Calculated results with some random noise added

| Crystal | Space group | Case | Functional | Remark | Migration barrier for 3D diffusion [eV] |
|---|---|---|---|---|---|
| 3C-SiC | F-43m, No. 216 | interstitial lithium diffusion, 1+ charge state | approximate DFT (r2SCAN) | - | 1.79 |
| Si | Fd-3m | Bi migration by the vacancy mechanism, diamond-cubic, on Si's site, paired with a vacancy of Si, charge +1 | approximate DFT (r2SCAN) | r2SCAN's barrier changed by -0.30 eV from the smaller supercell to the larger, so it may not be converged in the cell's size; In r2SCAN, at the lowest form, the triplet lies only +0.11 eV from the closed shell before it relaxes, and it has a path only in the smaller cell | 2.26 |